- Na2MnO2(BO3) (space group Cmcm), (100) surface, from the bulk band edges: ML-HSE06 hybrid DFT ionization energy 6.74 eV
- C$_{11}$H$_8$HgI$_3$N$_3$O(110) surface (space group #12), from the bulk band edges: ML-HSE06 hybrid DFT ionization energy 6.25 eV